Learned estimates of DFT results

We ran ML-r²SCAN with hybrid band edges on amorphous Zn0.6Sc0.4O1.2 on 3C-SiC (remark: a learned potential made the glass; this method failed a lab check) and found that its electron barrier is 1.19 eV.
We ran ML-r²SCAN with hybrid band edges on the GaN–a-In0.6Mg0.4O1.3 interface (remark: a learned potential made the glass; this method failed a lab check) and found that its electron barrier is -1.17 eV.